# Output of a DFT surrogate (not calculations)

Mg3CaO4 (Pm-3m, no. 221), (321) surface by ML-r2SCAN+rVV10 -> VBM depth below vacuum 4.4 eV
hexagonal In2Se3(10-10) with a tetragonal Pb2ZrTiO6(100) [perovskite (110)] overlayer by ML-r2SCAN+rVV10 with HSE06 band edges -> valence-band offset (Pb2ZrTiO6 minus In2Se3) -1.0 eV
Au(001) bonded to AlN(11−20) by ML-r2SCAN+rVV10 (remark: this method failed a lab check) -> work of separation (WoS) 1.5 J/m2
In2YN3 (P63mc, no. 186) by ML-r2SCAN -> E_f -0.7 eV atom⁻¹
cubic GaP(110) grown on rhombohedral Bi2Se3(0001) by ML-r2SCAN+rVV10 (remark: this method failed a lab check) -> work of interfacial separation 0.2 J/m2
Ce(001) on ZnO(11−20) (wurtzite structure) by ML-r2SCAN+rVV10 (remark: this method failed a lab check) -> work of separation (WoS) 2.5 J/m2
MoNi4 on InAlAs2(110) by ML-r2SCAN -> interfacial energy per unit area (γ_int) 0.8 J/m2
LaTm (P4/mmm, no. 123) by ML-r2SCAN -> E_f 0.0 eV atom⁻¹
AgSiSe2 (Pbcn, no. 60) by ML-HSE06 -> estimated energy gap 2.1 eV
CaPb3/InGaAs2(001) Schottky junction by ML-r2SCAN -> interfacial energy per unit area (γ_int) -0.1 J/m2
Co0.73Ta0.19W0.08 metallic glass by ML-r2SCAN (remark: a learned potential made the glass) -> formation energy E_f 0.1 eV atom⁻¹
NaAsH2 (C2/c, no. 15), (010) surface by ML-r2SCAN+rVV10 -> VBM depth below vacuum 4.4 eV